Surrogate-model predictions (not first-principles results)

When monoclinic CaLa15Al2Sn3 [C2] is calculated with ML-r2SCAN meta-GGA, the N(E_F) including spin-orbit coupling is 1.03 per eV per atom.